Machine-learning estimates, not calculations

| formula | theory | work of interfacial separation [J m⁻²] |
|---|---|---|
| hexagonal VB2(10-12) on a cubic ZrC(100) substrate | surrogate r2SCAN+rVV10 | 2.77 |